Surrogate-model predictions

{"compound": "Ir(111) (Fm-3m) deposited on In2Ge2O7(110) (C2/m)", "method": "ML-r²SCAN+rVV10", "remark": "this method failed a lab check: work of separation", "work of separation [J/m²]": 1.56}
{"compound": "LaBO3(100) (Pnma) deposited on Ca3VN3(001) (Cmcm)", "method": "ML-r²SCAN+rVV10", "work of separation [J/m²]": 1.25}